Machine-learning estimates, not calculations

{"compound": "monoclinic ZrO2", "system": "extra Li atom between lattice sites in the first coordination shell of a single S atom replacing O", "method": "estimated HSE06", "binding energy (positive if they attract) (S_O(0) + Li_i(0) → S_O–Li_i(0)) [eV]": 0.27}